La2Cr3Re (space group Cmme) was studied in ML-r²SCAN, where its plasma frequency equals 2.23 eV.

Rh3TiLa2As4 (space group P-1, no. 2) was studied in ML-r²SCAN, where its plasma frequency equals 2.04 eV.

Within ML-r²SCAN, Zn4IrCa (space group Pmma, no. 51) is found to have a plasma frequency of 4.31 eV.

Ca3Y3Mg6Pd4Au8 (space group R-3m) was studied in ML-r²SCAN, where its plasma frequency equals 3.87 eV.

Ru2Ni7La3 (space group R-3m, no. 166) was studied in ML-r²SCAN, where its plasma frequency equals 2.36 eV.

Pt4Sn2ScCa2 (space group P42/mcm, no. 132) was studied in ML-r²SCAN, where its plasma frequency equals 3.91 eV.

In2Ni4Ca3 (space group C2/m, no. 12) was studied in ML-r²SCAN, where its plasma frequency equals 3.78 eV.

Within ML-r²SCAN, Hg6NiEr2 (space group Amm2, no. 38) is found to have a plasma frequency of 4.16 eV.

Cd3Cu7 (space group P-3, no. 147) was studied in ML-r²SCAN, where its plasma frequency equals 7.92 eV.

Within ML-r²SCAN, Fe8W3Zr (space group P3m1, no. 156) is found to have a plasma frequency of 2.49 eV.

Within ML-r²SCAN, Mn2Pt4Ga3 (space group C2/m) is found to have a plasma frequency of 4.07 eV.

Ti2CrIr (space group Fm-3m) was studied in ML-r²SCAN, where its plasma frequency equals 4.41 eV.